crystal  symmetry  case  functional  remark  result
OsZn15Ga16As24N8  P1  (013) surface  ML-r2SCAN  -  surface energy per unit area 0.69 J/m²
PrScO2S  P1, triclinic  for T = 300 K  ML-r2SCAN  -  isotopically pure lattice thermal conductivity 6.2 W m-1 K-1
junction between β-Al1.25Ga0.75O3 and β-Ga2O3, coherently strained to (010)-oriented β-AlIn0.5Ga0.5O3  -  -  an ML model of a dielectric-dependent hybrid with spin–orbit coupling  this method failed a lab check  conduction-band offset (β-Ga2O3 minus β-Al1.25Ga0.75O3) -1.24 eV
Sr2ZnSb2  Cmc21, orthorhombic  -  ML-r2SCAN+rVV10  without LO-TO splitting  highest phonon wavenumber at q = 0 (without LO–TO splitting) 182 cm^-1
V6AlGe  Pm-3, cubic  -  ML-r2SCAN  -  Drude plasma energy ħΩ_p 2.88 eV
C6O3N6  P63/m, hexagonal  -  ML-r2SCAN and r2SCAN+rVV10  -  static dielectric constant ε0 3.62
Ca3Zn3Te2O12 garnet  -  Sb dopant on a Te site  ML-r2SCAN with HSE06 band edges  further charges may be stable  charge-state transition level (1−/0) referenced to the VBM 1.17 eV
Cu16In7BO32  C2, monoclinic  -  ML-r2SCAN+U  -  formation energy from the elements -1.13 eV per atom
YP5  P21/m  S on P's site  ML-HSE06  further charges may be stable  charge-state transition level (0/1+) referenced to the VBM 0.64 eV
C10H7CuN7O  P-1, triclinic  -  ML-r2SCAN+rVV10  -  formation energy from the elements 0.07 eV per atom
I4/mcm TlInSe2(100) on P41212 TeO2(100)  -  -  ML-r2SCAN+rVV10 with HSE06 band edges  -  valence-band offset (TlInSe2 minus TeO2) 1.28 eV
MgZn3Te4  I-42m  Mg on Zn's site, in the growth that favours it most  ML-r2SCAN+rVV10 with HSE06 band edges  further charges may be stable  defect formation energy at mid-gap 0.03 eV